ML estimates for real and hypothetical materials (not first-principles results)

Y5Zn4Al (#115) | ML-r2SCAN meta-GGA | longitudinal wave speed c_L 4.7 km s⁻¹